Machine-learning estimates, not calculations

Si (Fd3̄m), iron–vacancy pair moving on the silicon sublattice, diamond-cubic, q = +2
functional: surrogate r²SCAN
migration barrier: 1.48 eV

Cu2O (Pn-3m), Fe migration by the interstitial mechanism, cuprite, charge +1
functional: estimated HSE06
migration barrier: 0.43 eV